Surrogate-model predictions

With ML-r²SCAN+rVV10, we obtain for the Re(0001)/LaInO₃(001) interface (remark: this method failed a lab check: a work of adhesion's change between two substrates) an interfacial work of separation of 2.13 J/m^2.
Calculations on the hexagonal Nb₂GaC(0001)/hexagonal GaN(112̄0) interface with ML-r²SCAN+rVV10 (remark: this method failed a lab check: work of separation) yield an interfacial work of separation of 3.23 J/m^2.
Calculations on the cubic TiIr₃(100)/rock-salt HoS(100) interface with ML-r²SCAN+rVV10 yield an interfacial work of separation of 3.02 J/m^2.
With ML-r²SCAN+rVV10, we obtain for R32 Ni3S2(21-31) on I-4 Ni3P(110) an interfacial work of separation of 1.57 J/m^2.
Calculations on the orthorhombic HfSi₂(021)/orthorhombic FeP₂(010) interface with ML-r²SCAN+rVV10 (remark: this method failed a lab check: work of separation) yield an interfacial work of separation of 2.25 J/m^2.
With ML-r²SCAN+rVV10, we obtain for the orthorhombic Nb₂C(100)/wurtz-stannite AgCd₂GaS₄(100) interface (remark: this method failed a lab check: work of separation) an interfacial work of separation of 2.59 J/m^2.
Calculations on P4/mmm SrNb4O6(001) on Fm-3m SrO(100) with ML-r²SCAN+rVV10 (remark: this method failed a lab check: work of separation) yield an interfacial work of separation of 0.95 J/m^2.
Calculations on the La(001)/Y-terminated YB₂(0001) interface with ML-r²SCAN+rVV10 (remark: this method has passed no lab check, and failed one on pairs that react) yield an interfacial work of separation of 1.6 J/m^2.
With ML-r²SCAN+rVV10, we obtain for the α-B₆O(0001)/cubic Li₃Sb(111) interface an interfacial work of separation of 1.53 J/m^2.
With ML-r²SCAN+rVV10, we obtain for the antiperovskite Ti₃AlN(110)/orthorhombic Cr₃C₂(100) interface an interfacial work of separation of 4.91 J/m^2.
Calculations on the hexagonal Sr(101̄0)/hexagonal Hf(0001) interface with ML-r²SCAN+rVV10 yield an interfacial work of separation of 1.75 J/m^2.
Calculations on the monoclinic Hf₂Te(100)/hexagonal perovskite Ba₅Ta₄O₁₅(0001) interface with ML-r²SCAN+rVV10 (remark: this method failed a lab check: work of separation) yield an interfacial work of separation of 0.83 J/m^2.
With ML-r²SCAN+rVV10, we obtain for the orthorhombic PdSi(101)/tetragonal TlInSe₂(100) interface (remark: this method failed a lab check: work of separation) an interfacial work of separation of 0.74 J/m^2.
With ML-r²SCAN+rVV10, we obtain for P4/mmm CuAu(001) on Pnma TiSi(110) an interfacial work of separation of 3.45 J/m^2.
With ML-r²SCAN+rVV10, we obtain for the tetragonal Pd₄Se(001)/bcc W(111) interface an interfacial work of separation of 5.09 J/m^2.
Calculations on the bcc Na(111)/tetragonal PtS(110) interface with ML-r²SCAN+rVV10 (remark: this method failed a lab check: work of separation) yield an interfacial work of separation of 1.86 J/m^2.
Calculations on Fd-3m La2Zr2O7(110) on Fd-3m MgSc2S4(110) with ML-r²SCAN+rVV10 yield an interfacial work of separation of 0.77 J/m^2.
Calculations on the rhombohedral Pt₃Te₄(0001)/rhombohedral SrCN₂(011̄2) interface with ML-r²SCAN+rVV10 (remark: this method failed a lab check: work of separation) yield an interfacial work of separation of 0.34 J/m^2.
With ML-r²SCAN+rVV10, we obtain for the cubic ScNiSb(100)/orthorhombic As₂O₅(100) interface an interfacial work of separation of 2.6 J/m^2.
With ML-r²SCAN+rVV10, we obtain for Pm-3m RuAl(110) on P-4m2 CdZnTe2(100) [zincblende (110)] (remark: this method failed a lab check: work of separation) an interfacial work of separation of 1.6 J/m^2.
Calculations on the tetragonal V₃B₂(100)/hexagonal Mg(101̄0) interface with ML-r²SCAN+rVV10 yield an interfacial work of separation of 2.57 J/m^2.
With ML-r²SCAN+rVV10, we obtain for Sn(100) on ZrO2(111) (baddeleyite structure) (remark: this method failed a lab check: a work of adhesion's change between two substrates) an interfacial work of separation of 0.46 J/m^2.
Calculations on the cubic LuMg(100)/orthorhombic RuB₂(001) interface with ML-r²SCAN+rVV10 yield an interfacial work of separation of 3.86 J/m^2.
Calculations on the hexagonal Zr₃Al₃C₅(0001)/rhombohedral Sb(0001) interface with ML-r²SCAN+rVV10 yield an interfacial work of separation of 1.34 J/m^2.
Calculations on the tetragonal MgSiAs₂(001)/orthorhombic CsPbBr₃(010) interface with ML-r²SCAN+rVV10 yield an interfacial work of separation of 0.72 J/m^2.
Calculations on the cubic ZrRh₃(100)/cubic ScS(100) interface with ML-r²SCAN+rVV10 yield an interfacial work of separation of 2.83 J/m^2.
With ML-r²SCAN+rVV10, we obtain for the tetragonal MnIr(101)/orthorhombic W₂C(010) interface an interfacial work of separation of 4.51 J/m^2.
Calculations on the Ir(111)/corundum-structured Al₂O₃(112̄0) interface with ML-r²SCAN+rVV10 (remark: this method failed a lab check: a work of adhesion's change between two substrates) yield an interfacial work of separation of 1.29 J/m^2.
Calculations on the Ir(001)/NiSi(111) interface with ML-r²SCAN+rVV10 (remark: this method has passed no lab check, and failed one on pairs that react) yield an interfacial work of separation of 4.89 J/m^2.
Calculations on the orthorhombic ZrSi(010)/monoclinic Ga₂O₃(100) interface with ML-r²SCAN+rVV10 (remark: this method failed a lab check: work of separation) yield an interfacial work of separation of 0.47 J/m^2.
Calculations on the orthorhombic Ag₃Sn(001)/tetragonal Na₂HgO₂(001) interface with ML-r²SCAN+rVV10 (remark: this method failed a lab check: work of separation) yield an interfacial work of separation of 0.44 J/m^2.
With ML-r²SCAN+rVV10, we obtain for the hexagonal TaSi₂(101̄0)/cubic LiBr(110) interface (remark: this method failed a lab check: work of separation) an interfacial work of separation of 0.73 J/m^2.